- Fe3Se4Pd in Im-3m: ML-PBEsol modulus of rigidity 28.4 GPa
- Ni4Pt4Cu6Sn5 in Imma: ML-r2SCAN modulus of rigidity 46.9 GPa
- NaAuSe₂ in R3̄: ML-r2SCAN modulus of rigidity 12.4 GPa
- BeAlBO4 in Cmcm: ML-r2SCAN modulus of rigidity 159 GPa